# Values estimated by a neural network for real and hypothetical materials (not calculations)

- a-Ti0.9B0.1O1.95/GaN stack: ML-r2SCAN with hybrid band edges (remark: a learned potential made the glass; this method failed a lab check) electron tunneling barrier 0.68 eV